Calculated results with some random noise added

compound  symmetry  case  theory  remark  result
rutile GeO2  -  N_O + V_O complex, q = +1  approximate r2SCAN  -  hopping barrier for long-range diffusion (in all three dimensions) 2.26 eV
BeO  P63mc  Ru migration by the interstitial mechanism, wurtzite, charge +2  approximate HSE06  -  migration barrier (in all three dimensions) 3.41 eV
Y2O3  Ia-3  Sb migration by the interstitial mechanism, bixbyite, charge +5  approximate r2SCAN  r2SCAN's barrier changed by -0.42 eV from the smaller supercell to the larger, so it may not be converged in the cell's size; In r2SCAN a form with the displaced host atom further from the guest, or the host further rearranged, lies up to 0.3 eV below the lowest compact form  rate-limiting migration barrier (in all three dimensions) 1.81 eV
HfSiO4  I41/amd  Zn migration by the interstitial mechanism, zircon-type, charge +2  approximate r2SCAN  -  migration barrier (along [0 0 1]) 0.08 eV
Al2O3  -  diffusing Au interstitials in the +1 charge state, corundum  approximate HSE06  -  rate-limiting migration barrier (in all three dimensions) 1.55 eV
diamond-cubic Ge  -  C in place of one Ge atom next to substitutional P on the Ge sublattice  approximate HSE06  -  fixed-charge binding energy for C_Ge(0) + P_Ge(+1) → C_Ge–P_Ge(+1) -0.97 eV
diamond (C)  -  substitutional O on the C site immediately neighbouring the C vacancy  approximate HSE06  -  binding energy at E_F = the conduction band's bottom 3.79 eV
4H-SiC  -  substitutional N on the C site as a nearest neighbour of P substituting for Si  approximate HSE06  -  ε(+2/0) − E_V 2.56 eV